amorphous W44Al31La25 oxide / ML-r2SCAN+rVV10 (remark: a learned potential made the glass) / density: 5.58 g/cm³
junction between AgNbO<sub>3</sub> and CaZr<sub>0.5</sub>Sn<sub>0.5</sub>O<sub>3</sub>, coherently strained to (001)-oriented KTaO<sub>3</sub> / an ML model of a dielectric-dependent hybrid+SOC (remark: this method failed a lab check) / electron barrier from the first layer into the second: 2.98 eV
Li<sub>7</sub>Mg<sub>3</sub>Zn<sub>7</sub>Si<sub>14</sub>Ge<sub>7</sub>N<sub>37</sub> (space group P-1, triclinic) / ML-r2SCAN / static dielectric constant: 10.2
TmScAs<sub>2</sub> (space group P6<sub>3</sub>mc, hexagonal), (10-10)-oriented surface / ML-RPBE / adsorption energy of OH by RPBE: -0.86 eV
Ga<sub>5</sub>O<sub>2</sub>V<sub>3</sub> (space group Fmmm, orthorhombic) / ML-r2SCAN / predicted band gap: 0.00 eV
Ti<sub>4</sub>Co<sub>9</sub>Al<sub>3</sub> (space group P4/mmm, tetragonal) / ML-r2SCAN / shear modulus: 113 GPa
MnCo6S7 (space group I4/m) / ML-r2SCAN / shear modulus: 35.4 GPa
strontium in hexagonal close-packed cobalt at 600 K / ML-r2SCAN / free energy of segregation to grain boundaries: -1.86 eV
Zn<sub>4</sub>AsTeOI (space group P2<sub>1</sub>/c, monoclinic) / ML-SCAN / formation energy: -0.64 eV per atom
YAgO2 (space group R-3m), neutral O vacancy, O-rich / ML-HSE06 / formation energy: 4.56 eV
La<sub>6</sub>Mo<sub>3</sub>In (space group P2<sub>1</sub>/m, monoclinic) / ML-r2SCAN / plasma frequency: 1.74 eV
glassy tellurium hafnium oxide (Hf/(Te+Hf) = 0.26) / ML-r2SCAN+rVV10 (remark: a learned potential made the glass) / Young's modulus: 56 GPa
BaPt<sub>2</sub>Al<sub>2</sub> (space group I4/mmm, tetragonal), (211)-oriented surface / ML-RPBE / adsorption energy of O by RPBE: -1.62 eV
Ba2MgZnBi4 (space group I-4m2) / ML-r2SCAN+rVV10 / formation energy: -0.70 eV per atom
CuGd2O4 (space group Fd-3m) / ML-r2SCANh (remark: without LO-TO splitting) / highest zone-center phonon: 586 cm⁻¹
Sr2RuF8 (space group C2/m) / ML-HSE06 / electronic permittivity: 2.25